This document contains no calculations or measurements, only machine-learned estimates of what each named method would give. Some random noise has been added.

[ML-HSE06] The trap binding energy (last interstitial only, all species neutral, positive if trapped) for the complex formed when interstitial Ru joins a vacancy whose nearest neighbours include three Zn in diamond-cubic Ge (Fd-3m) is 2.4 eV.
The ML-HSE06 value of the binding energy E$_{b}$ (positive if bound) for neutral defects for a Bi–vacancy defect pair ($\mathrm{Bi_{O}}$–$\mathrm{V_{Cu}}$) in cuprite cuprous oxide is 1.6 eV.
Checked the ML-HSE06 vacancy-dopant cluster binding energy (amount by which the neutral cluster lies below all its isolated neutral parts) for the dopant-decorated vacancy Sn2Ge2V in diamond cubic Si (Fd-3m) and got about 2.6 eV.
Modelling Fe on Ge's site next to interstitial Cl in diamond-cubic Ge (Fd-3m) with ML-HSE06, one finds that the association energy for neutral defects (energy released on pairing) is about 1.0 eV.
In ML-HSE06, the Eb (> 0 is attractive) for neutral pair from neutral constituents associated with a defect pair of interstitial copper and a sulfur-for-nitrogen substitution in wurtzite GaN (No. 186) is about 0.7 eV.
With the ML-r²SCAN functional, the segregation energy (energy change on moving the dopant from inside the semiconductor to its most stable interface site) for zirconium (hcp) on germanium(001) with interstitial Zr at the interface (remark: an idealized interface) works out to -4.2 eV.
The ML-r²SCAN data give the segregation energy per dopant atom for Sn substituting for Ge at an interface site in the nickel monosilicide/germanium(001) stack (remark: an idealized interface) as -0.2 eV.
When vanadium on Si's site next to Y on Si's site in diamond cubic Si (Fd-3m) is treated with ML-HSE06, the pairing energy for neutral defects (positive means attraction) is 3.30 eV.
For a pair made of interstitial Sc and interstitial Na in zinc-blende ZnSe (No. 216), the ML-HSE06 association energy for neutral pair from neutral constituents (energy cost of separating the pair) is 0.9 eV.
